Neural-network predictions for possibly hypothetical materials (not first-principles results):

In2Ga4Si5C2 [P63/mmc] / ML-r2SCAN meta-GGA / resistivity at 300 K: 38.6 μΩ cm
MoIr3/In2AsP(110) metal-semiconductor junction / ML-r2SCAN with HSE06 band edges (remark: this method failed a lab check) / electron barrier: -0.18 eV